Machine-learning estimates, not calculations

ML-r2SCAN+rVV10 predicts that orthorhombic gallium (111) with a hexagonal niobium gallium carbide (0001) overlayer has a work of interfacial separation of 3.69 J/m².
ML-r2SCAN+rVV10 gives rhombohedral boron subarsenide (01-12) with a hexagonal tungsten disulfide (0001) overlayer a work of interfacial separation of 0.84 J/m².
ML-r2SCAN+rVV10 gives trigonal titanium disulfide (0001) with an orthorhombic Cu3Al (100) overlayer (remark: this method failed a lab check: work of separation) a work of interfacial separation of 1.15 J/m².
ML-r2SCAN+rVV10 predicts that orthorhombic chrome carbide (100) with a cubic ScNi2 (110) overlayer has a work of interfacial separation of 4.32 J/m².
ML-r2SCAN+rVV10 gives cubic magnesium scandium sulfide (100) with a tetragonal Ta2Se (001) overlayer (remark: this method failed a lab check: work of separation) a work of interfacial separation of 0.35 J/m².
ML-r2SCAN+rVV10 gives Cmcm ScGe2(010) on Pm-3m SrTiO3(110) (remark: this method failed a lab check: work of separation) a work of interfacial separation of 1.49 J/m².
ML-r2SCAN+rVV10 predicts that P6/mmm LaGa2(10-11) on P63/mmc Mg(0001) has a work of interfacial separation of 1.48 J/m².
ML-r2SCAN+rVV10 predicts that hexagonal magnesium boron nitride (10-12) with a trigonal actinium oxide (0001) overlayer has a work of interfacial separation of 1.54 J/m².